Note: every value here is a machine-learned estimate of the named method's result; none was calculated or measured. Some random noise has been added.

In the ML-estimated r²SCAN+rVV10 description of MoN-terminated MoN(11-20) coated with Bi(0001), with C at 7.2 atoms per nm² at the boundary (remark: this method has passed no lab check, and failed one on pairs that react), the relaxed interfacial work of separation is about 0.9 J/m2.
Applied to an overlayer of La(001) on B-terminated TiB2(0001) with 3/4 ML of Ti at the buried interface (remark: this method has passed no lab check, and failed one on pairs that react), ML-estimated r²SCAN+rVV10 gives the interfacial work of separation as about 4.3 J/m2.
If ML-estimated HSE06 hybrid DFT is used for a pair made of arsenic substituting for oxygen and silver in an interstitial position in monoclinic zirconium oxide (P2_1/c), the resulting binding energy of the complex (isolated defects minus complex) for neutral defects is 3.5 eV.
The value we adopt for the ML-estimated r2SCAN meta-GGA interfacial segregation energy (energy at the preferred interface site, taking the semiconductor interior as zero) of Pt at an interstitial site at the Y2Au/Si(001) interface (remark: an idealized interface) is -3.74 eV.
For an interface between Mo (bcc) and SiGe(001) containing B at a site normally held by Si (remark: an idealized interface), the best-site segregation energy expected from ML-estimated r2SCAN meta-GGA is -1.1 eV.
The ML-estimated HSE06 hybrid DFT result for the binding energy (positive if they attract) (between neutral defects) of the complex formed by gold in an interstitial position and a vacant silicon site in β-Si3N4 is 4.6 eV.
For the (Ag_i + W_i) complex in hexagonal La2O3 (P-3m1), we find the ML-estimated HSE06 hybrid DFT binding energy E_b for neutral pair from neutral constituents (positive if bound) to be about 0.67 eV.
With ML-estimated HSE06 hybrid DFT, the attachment energy (one extra neutral interstitial joining a neutral cluster, positive if bound) for a single Cu interstitial held at a complex of one vacancy and four C on adjoining lattice sites in diamond-cubic germanium is about 3.02 eV.
Within the ML-estimated HSE06 hybrid DFT approximation, the binding energy for neutral defects (positive if bound) for a Br–Pd defect pair (Br$_{Si}$–Pd$_{Ge}$) in zinc-blende SiGe (chemically ordered alloy) takes the value 2.0 eV.
For reference, the ML-estimated HSE06 hybrid DFT binding energy of the complex (energy released on pairing) for neutral defects for Zr in an interstitial position adjacent to Au in an interstitial position (Zrᵢ–Auᵢ) in zinc blende SiGe (F4̄3m, ordered alloy structure) is 1.5 eV.
If you need the interstitial-to-cluster binding energy for diamond-cubic Ge (No. 227) containing Na at an interstitial site attached to a monovacancy with one Al substituted in its first shell (remark: all defects neutral), ML-estimated HSE06 hybrid DFT gives 1.4 eV.
The short answer is that the ML-estimated r2SCAN meta-GGA relaxed interfacial work of separation for the interface between Ti(0001) and TeO2(101) containing Mn at 13.9 atoms per nm² (remark: not checked against measurements) is 3.32 J/m2.
According to ML-estimated r2SCAN meta-GGA, the relaxed adhesion energy (work per area to split the interface, minimized over which surface keeps the impurity) for Sr(111) on N-terminated Ta2N(-12-11) with 3.9e14 Zr atoms per square centimetre where the two meet (remark: not checked against measurements) equals 1.4 J/m2.
The ML-estimated r2SCAN meta-GGA number for the interfacial dopant segregation energy of substitutional P on the Si site sitting between the ScRu film and the Si(111) surface (remark: an idealized interface) is -1.19 eV.
In this work, the dopant segregation energy (best interface site relative to the semiconductor interior, negative if the interface is preferred) for an interstitial H atom at the interface that Si(111) forms with Pt2Ge (remark: an idealized interface) at the ML-estimated r2SCAN meta-GGA level is -1.3 eV.
With exchange and correlation described by ML-estimated r2SCAN meta-GGA, the solute segregation energy (energy with the dopant at its preferred interface site less that with it in the semiconductor) for one Li atom in an interstitial position at the boundary between Si(001) and a film of Ca5Ge3 (remark: an idealized interface) is about -0.36 eV.
For a single P atom replacing Si sitting between the NiAs2 film and the Si(001) surface (remark: an idealized interface), ML-estimated r2SCAN meta-GGA gives the segregation energy (final minus initial energy as the dopant leaves the semiconductor interior for the best interface site) as about -0.8 eV.
Going by ML-estimated HSE06 hybrid DFT, the association energy (positive if bound) for neutral pair from neutral constituents for the barium–niobium complex (Ba_W–Nb_W) in 2H-tungsten(IV) sulfide (P63/mmc, No. 194) should be about 0.6 eV.
